Cr2AlC on GaAs(110) was studied in ML-r²SCAN, where its interface energy equals 1.30 J/m^2.
AlGaSb2(001) contacted by ErSb was studied in ML-r²SCAN, where its interface energy equals 0.63 J/m^2.
GaN(0001) contacted by Ir2Si was studied in ML-r²SCAN, where its interface energy equals 1.36 J/m^2.
Within ML-r²SCAN, Si(111) contacted by La4Rh3 is found to have an interface energy of -0.46 J/m^2.
PtSn on O-terminated diamond(111) was studied in ML-r²SCAN, where its interface energy equals -1.66 J/m^2.
Within ML-r²SCAN, YH2 on AlGaN2(0001) is found to have an interface energy of 0.66 J/m^2.
Ga2AsP(001) contacted by AuCu3 was studied in ML-r²SCAN, where its interface energy equals 0.95 J/m^2.
Ti2Ga3 on Ga2AsP(001) was studied in ML-r²SCAN, where its interface energy equals 0.70 J/m^2.